Surrogate-model predictions

ZB indium monophosphide, complex formed by antisite phosphorus on the indium sublattice and lanthanum on the indium site by ML-predicted HSE06 hybrid DFT → association energy (isolated defects minus complex) for (La$_{\mathrm{In}}$-P$_{\mathrm{In}}$) (q = 0) from La$_{\mathrm{In}}$ (q = 0) + P$_{\mathrm{In}}$ (q = 0) 0.37 eV
wurtzite aluminium nitride, complex formed by titanium on the aluminum site and rhenium on the aluminum site by estimated HSE06 hybrid DFT → association energy (isolated defects minus complex) for E$_{F}$ at the VBM -1.71 eV
B1 magnesium monoxide, complex formed by the vanadium interstitial and lithium on the magnesium site by ML-estimated HSE06 hybrid DFT → association energy (isolated defects minus complex) for neutral defects 6.07 eV
rutile titanium(IV) oxide, complex formed by the hydrogen interstitial and tin on the titanium site by ML-HSE06 hybrid DFT → association energy (isolated defects minus complex) for E$_{F}$ at midgap -0.05 eV
zinc-blende gallium monophosphide (F-43m), complex formed by the hydrogen interstitial and sodium on the gallium site by ML-HSE06 hybrid DFT → association energy (isolated defects minus complex) for E$_{F}$ at the CBM -0.26 eV
alpha-Al2O3 (R-3c), Sn on Al's site next to interstitial Mn by ML-estimated HSE06 hybrid DFT → association energy (isolated defects minus complex) for (Sn$_{\mathrm{Al}}$-Mn$_{\mathrm{i}}$) (q = +5) from Sn$_{\mathrm{Al}}$ (q = +1) + Mn$_{\mathrm{i}}$ (q = +4) -1.86 eV
GeO2 (P3121), P migration by the interstitial mechanism, α-quartz, charge +3 by surrogate r2SCAN meta-GGA → migration barrier 1.31 eV
β-Si3N4 (P63/m), C on N's site next to Zr on Si's site by ML-estimated HSE06 hybrid DFT → association energy (isolated defects minus complex) for neutral defects -0.44 eV
BN (F-43m), O on N's site next to P on N's site by ML-estimated HSE06 hybrid DFT → association energy (isolated defects minus complex) for neutral defects 0.31 eV
wurtzite gallium mononitride (P6$_{3}$mc), complex formed by phosphorus on the nitrogen site and nickel on the gallium site by estimated HSE06 hybrid DFT → association energy (isolated defects minus complex) for (Ni$_{\mathrm{Ga}}$-P$_{\mathrm{N}}$) (q = +1) from Ni$_{\mathrm{Ga}}$ (q = +1) + P$_{\mathrm{N}}$ (q = 0) 1.27 eV
4H-carborundum, complex formed by the hydrogen interstitial and nickel on the silicon site by ML-estimated HSE06 hybrid DFT → association energy (isolated defects minus complex) for (Ni$_{\mathrm{Si}}$-H$_{\mathrm{i}}$) (q = +1) from Ni$_{\mathrm{Si}}$ (q = 0) + H$_{\mathrm{i}}$ (q = +1) 1 eV
bixbyite In2O3 (Ia-3), interstitial Cl next to interstitial H by estimated HSE06 hybrid DFT → association energy (isolated defects minus complex) for Fermi level at the host's own trapped hole's level -0.1 eV
zinc-blende boron monoarsenide, germanium hopping between interstitial positions, 4+ charge state by surrogate r2SCAN meta-GGA → migration barrier 2.71 eV
zinc-blende ZnSe, manganese hopping between interstitial positions, 1+ charge state by ML-r2SCAN meta-GGA → migration barrier 0.65 eV
monoclinic hafnium(IV) oxide, complex formed by the beryllium interstitial and an oxygen vacancy by estimated HSE06 hybrid DFT → association energy (isolated defects minus complex) for (V$_{\mathrm{O}}$-Be$_{\mathrm{i}}$) (q = 0) from V$_{\mathrm{O}}$ (q = 0) + Be$_{\mathrm{i}}$ (q = 0) 1.1 eV
diamond-cubic germanium (Fd-3m), complex formed by the vanadium interstitial and substitutional oxygen by estimated HSE06 hybrid DFT (remark: shallow levels aren't counted) → (+/0) defect level above the top of the valence band 0.32 eV
hexagonal lanthanum sesquioxide (P-3m1), complex formed by interstitial oxygen and the lithium interstitial by estimated HSE06 hybrid DFT (remark: shallow levels aren't counted) → (+/-) defect level above the top of the valence band 1.98 eV
α-quartz SiO2 (P3221), interstitial C next to interstitial vanadium (V, which isn't a vacancy) by ML-HSE06 hybrid DFT → association energy (isolated defects minus complex) for neutral defects 3.94 eV
beta-gallium sesquioxide (C2/m), complex formed by the sodium interstitial and calcium on the gallium site by estimated HSE06 hybrid DFT (remark: shallow levels aren't counted) → (+/0) defect level below the bottom of the conduction band 3.68 eV
HfZrO$_{4}$ (hafnium zirconate) (Pc), complex formed by the iron interstitial and lutetium on the hafnium site, an ordered alloy by ML-HSE06 hybrid DFT → association energy (isolated defects minus complex) for (Lu$_{\mathrm{Hf}}$-Fe$_{\mathrm{i}}$) (q = -1) from Lu$_{\mathrm{Hf}}$ (q = -1) + Fe$_{\mathrm{i}}$ (q = 0) 0.15 eV
monoclinic zirconium(IV) oxide, lutetium hopping between interstitial positions, 1+ charge state by ML-r2SCAN meta-GGA → migration barrier 2.26 eV
wurtzite zinc monoxide (P6$_{3}$mc), complex formed by the potassium interstitial and the copper interstitial by surrogate HSE06 hybrid DFT (remark: shallow levels aren't counted) → (3+/2+) defect level above the top of the valence band 0.41 eV
InGaZnO4 (P2/m), B on Ga's site next to interstitial O, an ordered alloy by ML-estimated HSE06 hybrid DFT → association energy (isolated defects minus complex) for (B$_{\mathrm{Ga}}$-O$_{\mathrm{i}}$) (q = +1) from B$_{\mathrm{Ga}}$ (q = 0) + O$_{\mathrm{i}}$ (q = +1) 0.9 eV
diamond cubic elemental silicon, complex formed by the vanadium interstitial and interstitial silicon by ML-predicted HSE06 hybrid DFT (remark: shallow levels aren't counted) → (0/-) defect level above the top of the valence band 1.1 eV
zinc-blende gallium monoarsenide, complex formed by the vanadium interstitial and beryllium on the gallium site by ML-predicted HSE06 hybrid DFT → association energy (isolated defects minus complex) for (Be$_{\mathrm{Ga}}$-vanadium$_{\mathrm{i}}$) (q = 0) from Be$_{\mathrm{Ga}}$ (q = -1) + vanadium$_{\mathrm{i}}$ (q = +1) 0.54 eV
bulk 2H-moly disulfide, scandium hopping between interstitial positions, 3+ charge state by ML-r2SCAN meta-GGA → migration barrier 1.29 eV
2H-tungsten(IV) selenide (P6$_{3}$/mmc), complex formed by tin on the tungsten site and molybdenum on the tungsten site by surrogate HSE06 hybrid DFT → association energy (isolated defects minus complex) for (Mo$_{\mathrm{W}}$-Sn$_{\mathrm{W}}$) (q = 0) from Mo$_{\mathrm{W}}$ (q = 0) + Sn$_{\mathrm{W}}$ (q = 0) -0.17 eV
CaF2 (Fm-3m), Cu on Ca's site next to Si on Ca's site by surrogate HSE06 hybrid DFT (remark: shallow levels aren't counted) → (2+/+) defect level below the bottom of the conduction band 6.56 eV